Estimates for ideal, clean interfaces

Nb5Te4 (110)/Fe2B (001) interface by surrogate r²SCAN+rVV10 => work of separation per unit area 2 J m⁻²
Os (0001) bonded to CrB-structured TaB (111) by surrogate r²SCAN+rVV10 (remark: this method has passed no lab check, and failed one on pairs that react) => interface separation energy 5.4 J m⁻²
P4/nmm BiOI(001) on Pa-3 ZnSe2(100) by surrogate r²SCAN+rVV10 => work of separation per unit area 0.2 J m⁻²
hexagonal C (0001)/WC (11-20) interface by surrogate r²SCAN+rVV10 => work of separation per unit area 0.9 J m⁻²
Pd (001) bonded to YB-terminated aluminium diboride-structured YB2 (11−21) by surrogate r²SCAN+rVV10 (remark: this method has passed no lab check, and failed one on pairs that react) => interface separation energy 4 J m⁻²
Nb3Pt (100)/MnAl (001) interface by surrogate r²SCAN+rVV10 => work of separation per unit area 4.4 J m⁻²
SiO2 (001) [P41212]/Ca2Sn (100) interface by surrogate r²SCAN+rVV10 => work of separation per unit area 2.6 J m⁻²
TaSi2 (10-11)/MgAu (110) interface by surrogate r²SCAN+rVV10 => work of separation per unit area 2.1 J m⁻²
CuZn(110) on YTaO4(010) (M′-fergusonite structure) by surrogate r²SCAN+rVV10 (remark: this method failed a lab check: a work of adhesion's change between two substrates) => interface separation energy 0.5 J m⁻²
SrRuO3 (010)/Co2MnGa (110) interface by surrogate r²SCAN+rVV10 => work of separation per unit area 3.5 J m⁻²
Mo2B (101)/Bi2Sn2O7 (110) interface by surrogate r²SCAN+rVV10 (remark: this method failed a lab check: work of separation) => work of separation per unit area 2.1 J m⁻²
Fm-3m NdSe(100) on Im-3m Ir3Ge7(100) by surrogate r²SCAN+rVV10 => work of separation per unit area 1.8 J m⁻²
ScS (100)/NdZn (100) interface by surrogate r²SCAN+rVV10 => work of separation per unit area 1.7 J m⁻²
P63/mmc Hf3Al3C5(0001) on P63/mmc Cd(10-10) by surrogate r²SCAN+rVV10 => work of separation per unit area 2 J m⁻²
NiSb (0001)/Ta2Si (112) interface by surrogate r²SCAN+rVV10 => work of separation per unit area 4.3 J m⁻²
Mo5Si3 (101)/PrHg (111) interface by surrogate r²SCAN+rVV10 => work of separation per unit area 2.9 J m⁻²
Ti5Si3 (10-10)/CuTe (001) interface by surrogate r²SCAN+rVV10 => work of separation per unit area 1.9 J m⁻²
hexagonal Co (10-10)/LiH (100) interface by surrogate r²SCAN+rVV10 (remark: this method failed a lab check: work of separation) => work of separation per unit area 1.3 J m⁻²
Pd4Se (100)/Y2BiO2 (001) interface by surrogate r²SCAN+rVV10 => work of separation per unit area 3.4 J m⁻²
YZn (110)/CuBSe2 (101) interface by surrogate r²SCAN+rVV10 (remark: this method failed a lab check: work of separation) => work of separation per unit area 2.1 J m⁻²
Im-3m Na(110) on R-3 Ba2BiSbO6(10-14) by surrogate r²SCAN+rVV10 (remark: this method failed a lab check: work of separation) => work of separation per unit area 1 J m⁻²
P63/mmc Nb2GaC(0001) on I4/mmm TiH2(112) by surrogate r²SCAN+rVV10 => work of separation per unit area 3.1 J m⁻²
Bi (0001)/Ca2AsI (10-11) interface by surrogate r²SCAN+rVV10 (remark: this method failed a lab check: work of separation) => work of separation per unit area 0.3 J m⁻²
Pt2Si (101)/KZnF3 (110) interface by surrogate r²SCAN+rVV10 (remark: this method failed a lab check: work of separation) => work of separation per unit area 0.5 J m⁻²